These calculated values have been blurred a little, so none is exact

{"formula": "silicon", "case": "nearest-neighbour configuration of the Li interstitial and Au at a site normally held by Si", "xc": "approximate HSE06", "-1/-2 ionization level above the VBM [eV]": 0.83}
{"formula": "HfZrO4", "sg": "Pc", "case": "Si_Hf-W_Hf complex, an ordered alloy", "xc": "approximate HSE06", "ε(+3/+2) above the valence band maximum [eV]": 0.58}
{"formula": "monoclinic ZrO2", "sg": "P21/c", "case": "Cl on O's site next to Ta on Zr's site", "xc": "approximate HSE06", "0/-2 charge-state transition energy above the VBM [eV]": 5.1}
{"formula": "α-quartz SiO2", "case": "B in place of one Si atom", "xc": "approximate HSE06", "0/-1 ionization level above the VBM [eV]": 2.54}